Estimated by a model fitted to DFT

Formula & Symmetry & System & Theory & Result \\
\hline
SiC & P63mc & Mn migration by the interstitial mechanism, 4H, charge +1 & surrogate HSE & migration barrier 3.37 eV \\
monoclinic hafnia & - & Si-Hf pair (Si_Hf–Hf_i) & ML-predicted HSE & binding energy (positive if they attract) (Si_Hf(-2) + Hf_i(0) → Si_Hf–Hf_i(-2)) 2.46 eV \\